These notes report only estimates from a machine-learned model of what the named methods would give, not calculations or measurements. Some random noise has been added.

Density functional theory with ML-predicted r2SCAN+rVV10 puts the relaxed work of separation (impurity left on the energetically preferred surface) for Cu (001) in contact with ZrO2-terminated BaZrO3 (001) (cubic perovskite type) across an interface containing F at an areal density of 4.5 nm^-2 (remark: this method failed a lab check: a work of adhesion's change between two substrates) at 1.0 J/m².
Method: ML-predicted r2SCAN; property: interfacial work of separation (both surfaces relaxed, impurity retained by the one that binds it more strongly); structure: Cu (001) bonded to MoB (112) (α-MoB type) with 9.1 Cl atoms per square nanometre in between (remark: not checked against measurements); value: 0.9 J/m².
The ML-predicted r2SCAN+rVV10 separation energy per unit area (after relaxation, impurity kept on the side that minimizes the energy) for B-terminated W2B (001) (CuAl2 type) coated with Au (111), with 0.54 ML of C at the boundary (remark: this method has passed no lab check, and failed one on pairs that react) is 1.40 J/m².
The ML-predicted r2SCAN+rVV10 relaxed interfacial work of separation for the Ag (111)/Ni2B (112) (CuAl2 type) boundary decorated with Zr at a dose of 2.8e14 cm^-2 (remark: this method has passed no lab check, and failed one on pairs that react) is 2.45 J/m².
